Estimates, from a fitted model

Columns: ML-estimated bandgap [electronvolts]; ML-estimated shear modulus [GPa]; ML-estimated polycrystalline bulk modulus [GPa]
Sc₁.₅Te₁.₅As₂: 0.38, 41.4, 69
LaSBr: 3.67, 22.1, 48.1
SrEr₁.₆Lu₀.₄O₄: 5.44, 70, 129
CdSe₀.₇₄S₀.₂₆: 1.86, 16.5, 55
Rb₂Er₄GeO₉: 4.86, 54, 111
LaNbO₆Sr₂: 3.99, 57, 125
Sb1.95Bi0.05S3: 1.62, 16.5, 28.5
KScSnO₄: 4.45, 53, 106
Ce₂OS₂ [P2₁/c, #14]: 1.82, 37.9, 79
CaSe₀.₃Te₀.₇: 3.64, 28.5, 44.1
SrSbTe: 0.73, 21.2, 35.3
La₀.₈₅Ce₀.₁₅Br₃: 4.11, 12.8, 29.9
K₂Hg₂.₄Cd₀.₆Sn₂S₈: 2.43, 11.5, 22.9
Rb2Si3GeO9: 6.49, 49.3, 84
SrSnSiO₅: 5.11, 55, 110
LiCdAs: 0.60, 33.8, 52
Sr3In2(PO4)4: 4.35, 41.2, 77
Tl₂SnTe₃: 0.34, 11.0, 19.4
Sn₀.₄Ge₁.₆Sb₂Te₅: 0.46, 18.6, 37.0
MgLu₁.₉Gd₀.₁Te₄: 1.58, 18.3, 42.7
Ta₂S₆Pt: 0.74, 29.9, 54
RbZnSbS₃: 2.40, 12.6, 21.6
PCd₄CO₂: 1.32, 30.1, 79
Sr₂Ti₀.₉Nd₀.₁O₄: 3.59, 71, 125
Cd₄MgGa₂Te₈: 1.64, 14.9, 34.7
CsIn₂Na₃Te₅: 1.99, 7.8, 16.6
Nd2Hf0.8Zr0.2S5: 1.52, 43.0, 83
GeV6O8: 0.19, 81, 183
Ba₀.₉₂Mg₀.₀₈GeO₃: 4.88, 33.2, 69
NaCu0.04Cd3.96P3: 1.10, 21.8, 51
Te₀.₈₁S₀.₁₉: 0.66, 14.0, 19.4
Ba0.1Pb0.9Se: 0.42, 25.8, 50.1